Crystal; Functional; Remark; Result
GaSb/In0.1875Al0.3125Ga0.5Sb on ZnTe(001); ML-HSE06 with spin–orbit coupling; this method failed a lab check; barrier height for electrons going from GaSb to In0.1875Al0.3125Ga0.5Sb 0.2 eV
InxGa1−xAs (x = 0.3125)/Hg0.1875Zn0.8125Se0.8125Te0.1875 on InP(001); ML-HSE06 with spin–orbit coupling; this method failed a lab check; barrier height for electrons going from In0.3125Ga0.6875As to Hg0.1875Zn0.8125Se0.8125Te0.1875 0.3 eV
In0.375Ga0.625As/Al0.875Ga0.125Sb on InAs(001); ML-HSE06 with spin–orbit coupling; this method failed a lab check; barrier height for electrons going from In0.375Ga0.625As to Al0.875Ga0.125Sb 1.3 eV
In0.125Al0.375Ga0.5P/AlAs1−xPx (x = 0.8125) on Al0.9375Ga0.0625P(110); ML-HSE06 with spin–orbit coupling; this method failed a lab check; barrier height for electrons going from In0.125Al0.375Ga0.5P to AlAs0.1875P0.8125 -0.3 eV
GaSb/InP1−xSbx (x = 0.125) on AlSb(001); ML-HSE06 with spin–orbit coupling; this method failed a lab check; barrier height for electrons going from GaSb to InP0.875Sb0.125 -0.5 eV
GaAs1−xSbx (x = 0.3125)/AlAs on In0.6875Ga0.3125As(001); ML-HSE06 with spin–orbit coupling; this method failed a lab check; barrier height for electrons going from GaAs0.6875Sb0.3125 to AlAs 0.3 eV
CdxMg1−xTe (x = 0.5)/MgTe on MgTe(110); ML-HSE06 with spin–orbit coupling; this method failed a lab check; barrier height for electrons going from Cd0.5Mg0.5Te to MgTe 0.5 eV
GaAs0.3125Sb0.6875/Ge on GaAs(001); ML-HSE06 with spin–orbit coupling; this method failed a lab check; barrier height for electrons going from GaAs0.3125Sb0.6875 to Ge -0.1 eV
In0.3125Al0.5625Ga0.125N/AlxGa1−xN (x = 0.4375) on AlN(10−10); ML-HSE06 with spin–orbit coupling; this method failed a lab check; barrier height for electrons going from In0.3125Al0.5625Ga0.125N to Al0.4375Ga0.5625N 0.9 eV
AlP/InxGa1−xP (x = 0.125) on GaP(001); ML-HSE06 with spin–orbit coupling; this method failed a lab check; barrier height for electrons going from AlP to In0.125Ga0.875P 0.6 eV
AlxGa1−xP (x = 0.1875)/In0.25Al0.375Ga0.375P on AlAs0.375P0.625(001); ML-HSE06 with spin–orbit coupling; this method failed a lab check; barrier height for electrons going from Al0.1875Ga0.8125P to In0.25Al0.375Ga0.375P 0.0 eV
In0.4375Ga0.5625As0.3125P0.6875/ZnS1−xTex (x = 0.6875) on GaAs(001); ML-HSE06 with spin–orbit coupling; this method failed a lab check; barrier height for electrons going from In0.4375Ga0.5625As0.3125P0.6875 to ZnS0.3125Te0.6875 0.4 eV
Sn/Si1−xGex (x = 0.25) on Si0.59Ge0.41(001); ML-HSE06 with spin–orbit coupling; this method failed a lab check; barrier height for electrons going from Sn to Si0.75Ge0.25 -0.3 eV
AlxGa1−xN (x = 0.375)/In0.1875Al0.0625Ga0.75N on ZnO(0001); ML-HSE06 with spin–orbit coupling; this method failed a lab check; barrier height for electrons going from Al0.375Ga0.625N to In0.1875Al0.0625Ga0.75N -0.8 eV
GaSb/In0.25Al0.75P on InAs0.8125P0.1875(001); ML-HSE06 with spin–orbit coupling; this method failed a lab check; barrier height for electrons going from GaSb to In0.25Al0.75P -0.4 eV
InxAl1−xN (x = 0.125)/InxAl1−xN (x = 0.0625) on GaN(0001); ML-HSE06 with spin–orbit coupling; this method failed a lab check; barrier height for electrons going from In0.125Al0.875N to In0.0625Al0.9375N 0.4 eV
In0.5Ga0.5As0.8125P0.1875/Si0.125Ge0.875 on InP(001); ML-HSE06 with spin–orbit coupling; this method failed a lab check; barrier height for electrons going from In0.5Ga0.5As0.8125P0.1875 to Si0.125Ge0.875 0.1 eV
InxGa1−xP (x = 0.5625)/InxAl1−xAs (x = 0.25) on In0.48Ga0.52As(001); ML-HSE06 with spin–orbit coupling; this method failed a lab check; barrier height for electrons going from In0.5625Ga0.4375P to In0.25Al0.75As 0.3 eV
In0.25Al0.25Ga0.5As0.25Sb0.75/AlxGa1−xSb (x = 0.8125) on In0.5625Ga0.4375Sb(110); ML-HSE06 with spin–orbit coupling; this method failed a lab check; barrier height for electrons going from In0.25Al0.25Ga0.5As0.25Sb0.75 to Al0.8125Ga0.1875Sb 0.8 eV
GaAs0.8125Sb0.1875/GaAs on GaSb(001); ML-HSE06 with spin–orbit coupling; this method failed a lab check; barrier height for electrons going from GaAs0.8125Sb0.1875 to GaAs 0.0 eV
In0.9375Ga0.0625As0.9375Sb0.0625/Ge1−xSnx (x = 0.125) on Si0.03125Ge0.84375Sn0.125(001); ML-HSE06 with spin–orbit coupling; this method failed a lab check; barrier height for electrons going from In0.9375Ga0.0625As0.9375Sb0.0625 to Ge0.875Sn0.125 0.3 eV
Al0.4375Ga0.5625As0.0625Sb0.9375/AlxGa1−xSb (x = 0.5) on GaSb(001); ML-HSE06 with spin–orbit coupling; this method failed a lab check; barrier height for electrons going from Al0.4375Ga0.5625As0.0625Sb0.9375 to Al0.5Ga0.5Sb 0.1 eV
GaSb/ZnSe on GaSb(001); ML-HSE06 with spin–orbit coupling; this method failed a lab check; barrier height for electrons going from GaSb to ZnSe -0.3 eV
CdS0.625Te0.375/In0.375Ga0.625As0.375Sb0.625 on InP(001); ML-HSE06 with spin–orbit coupling; this method failed a lab check; barrier height for electrons going from CdS0.625Te0.375 to In0.375Ga0.625As0.375Sb0.625 0.2 eV
AlxGa1−xN (x = 0.125)/InxAl1−xN (x = 0.125) on GaN(10−10); ML-HSE06 with spin–orbit coupling; this method failed a lab check; barrier height for electrons going from Al0.125Ga0.875N to In0.125Al0.875N 0.4 eV
GaN/In0.0625Al0.5Ga0.4375N on Al0.1875Ga0.8125N(0001); ML-HSE06 with spin–orbit coupling; this method failed a lab check; barrier height for electrons going from GaN to In0.0625Al0.5Ga0.4375N 0.4 eV
In0.25Ga0.75As0.125Sb0.875/AlAs on GaAs(001); ML-HSE06 with spin–orbit coupling; this method failed a lab check; barrier height for electrons going from In0.25Ga0.75As0.125Sb0.875 to AlAs 0.1 eV
GaAs0.5Sb0.5/In0.625Al0.1875Ga0.1875As0.125Sb0.875 on InP(001); ML-HSE06 with spin–orbit coupling; this method failed a lab check; barrier height for electrons going from GaAs0.5Sb0.5 to In0.625Al0.1875Ga0.1875As0.125Sb0.875 0.1 eV
Si0.4375Ge0.5625/Si0.71875Ge0.28125 on Si0.15625Ge0.84375(001); ML-HSE06 with spin–orbit coupling; this method failed a lab check; barrier height for electrons going from Si0.4375Ge0.5625 to Si0.71875Ge0.28125 -0.3 eV
Al0.4375Ga0.5625As0.6875P0.3125/Al0.1875Ga0.8125As0.0625P0.9375 on InP(001); ML-HSE06 with spin–orbit coupling; this method failed a lab check; barrier height for electrons going from Al0.4375Ga0.5625As0.6875P0.3125 to Al0.1875Ga0.8125As0.0625P0.9375 -0.2 eV
ZnxCd1−xSe (x = 0.5625)/Cd0.25Mg0.75S0.375Se0.625 on GaAs(001); ML-HSE06 with spin–orbit coupling; this method failed a lab check; barrier height for electrons going from Zn0.5625Cd0.4375Se to Cd0.25Mg0.75S0.375Se0.625 0.5 eV
In0.9375Al0.0625As0.875Sb0.125/CdSe0.5Te0.5 on GaSb(110); ML-HSE06 with spin–orbit coupling; this method failed a lab check; barrier height for electrons going from In0.9375Al0.0625As0.875Sb0.125 to CdSe0.5Te0.5 0.6 eV